Output of a DFT surrogate for real and hypothetical materials:

ML-r2SCAN+rVV10 run on NbSe₃Br [No. 12] finished: K_0 = 25.5 GPa